Estimated by a model fitted to DFT

| Compound | Method | Remark | Work of separation [J/m²] |
|---|---|---|---|
| La2O2S(0001)/YF3(101) interface | surrogate r2SCAN+rVV10 | - | 0.89 |
| Ga(010)/Na2O(111) (antifluorite type) stack | surrogate r2SCAN+rVV10 | this method failed a lab check: a work of adhesion's change between two substrates | 0.75 |
| Pt6Si5(001)/Tc(0001) interface | surrogate r2SCAN+rVV10 | - | 4.41 |
| Pm-3m TiIr3(110) on F-43m GaAs(110) | surrogate r2SCAN+rVV10 | this method failed a lab check: work of separation | 3.33 |
| P63mc ZnO(10-10) on Fm-3m Ar(100) | surrogate r2SCAN+rVV10 | - | 0.17 |
| SiGe(110)/Ca3WO6(001) interface | surrogate r2SCAN+rVV10 | - | 1.36 |
| Al(111)/TaC(110) (rock salt type) stack | surrogate r2SCAN+rVV10 | this method has passed no lab check, and failed one on pairs that react | 3.66 |
| PrHg(100)/CaO(100) interface | surrogate r2SCAN+rVV10 | this method failed a lab check: work of separation | 0.92 |